ML-PBEsol predicts that SrAl₂Ni₂B (space group Pmna) has a bulk resistivity at room temperature of 23.6 uOhm cm.
ML-r2SCAN predicts that Zr₂AgC (space group R3m) has a bulk resistivity at room temperature of 45.7 uOhm cm.
ML-PBEsol predicts that MnPtAs (space group F4̄3m) has a bulk resistivity at room temperature of 30.9 uOhm cm.
ML-PBEsol predicts that MgMn₂ZnN₄ (space group I4̄) has a bulk resistivity at room temperature of 65 uOhm cm.